Sr2Mg3Zn (R-3m); ML-r2SCAN meta-GGA; visible light transmittance of a 10 nm film 47.8 %
Sc3BeB5 (Cmcm); ML-r2SCAN meta-GGA; cohesive energy (E_coh) 5.90 eV atom⁻¹